{"compound": "Tm3Mn3Fe25Ag18Pt4", "space_group": "P3m1", "method": "ML-DFT (r2SCAN)", "formation energy [eV per atom]": 0.01}
{"compound": "SrBi2In4Se10", "space_group": "P-1", "system": "(001) surface, from the bulk band edges", "method": "ML-hybrid DFT (HSE06)", "ionization potential [eV]": 5.71}
{"compound": "CaIn2P2(10-10) [P63/mmc]/Ca3SnO(110) [Pm-3m] stack", "method": "ML-r²SCAN+rVV10 with HSE06 band edges", "valence offset (film less substrate) [eV]": -0.25}
{"compound": "Sr3Ga4O9", "space_group": "P-1", "system": "hydrogen interstitial (H_i)", "method": "an ML model of the study of a defect (r²SCAN, against HSE06's band edges)", "remark": "further charges may be stable", "defect's formation energy in mid-gap, under the growth that favours it [eV]": 0.14}
{"compound": "Cu2ScSe3(310) surface", "space_group": "C2/m", "method": "ML-RPBE", "adsorption energy of O by RPBE [eV]": 0.98}
{"compound": "PdIn5Zn4", "space_group": "P4/mmm", "method": "ML-DFT (r2SCAN)", "predicted band gap [eV]": 0.00}
{"compound": "Nd2O3(110) [Ia-3] grown on RuGa2(111) [Fddd]", "method": "ML-r²SCAN+rVV10", "remark": "this method failed a lab check", "work of separation [J/m²]": 1.52}
{"compound": "Sr2Ti2Se3S3O24", "space_group": "R3c", "method": "ML-hybrid DFT (HSE06)", "predicted band gap [eV]": 4.21}
{"compound": "K(110)/Y2O3(110) (bixbyite type) stack", "method": "ML-r²SCAN+rVV10", "remark": "this method failed a lab check", "work of separation [J/m²]": 0.48}
{"compound": "HfBi3Mn8O20", "space_group": "Pm", "method": "ML-hybrid DFT (HSE06)", "predicted band gap [eV]": 2.10}
{"compound": "amorphous Si0.66Ta0.27Al0.07OxNy (N/(N+O) = 0.35)", "method": "ML-hybrid DFT (HSE06)", "remark": "a learned potential made the glass", "predicted gap with tail states [eV]": 3.37}
{"compound": "Au5VO4", "space_group": "I-4", "system": "Cl on O's site", "method": "ML-r²SCAN with HSE06 band edges", "remark": "further charges may be stable", "transition level above valence band (0/-1) [eV]": 0.88}